Estimates, from a fitted model

For each compound: ML-estimated enthalpy of formation [eV/atom]; ML-estimated melting point [K]; ML-estimated Debye temperature θ_D [K]
EuSi3 = -0.44 1400 384
RuFe3 = 0.05 1700 453
Ag0.88Sb0.12 = -0.01 980 193
Cr1.97Fe0.03Te3 = -0.38 1200 205
TlWSe3 = -0.45 1100 151
Ba0.47Nd2Co0.53O4 = -3.24 2000 363
tetragonal Sr2MgN2 (I4/mmm) = -0.75 1500 351
Ag2La = -0.27 1200 171
cubic GeCr2 (Fd-3m) = -0.11 1600 438
Sc2V3Co3Sn = -0.34 1500 373
Os12As5 = 0.07 2000 325
VInS2O8 = -1.74 880 303
Cu2Na2O3 = -1.23 1100 370
Gd4Bi3 = -0.97 1900 177
KBa2LiSe2S = -1.92 1400 214
Ni3As = -0.32 1200 327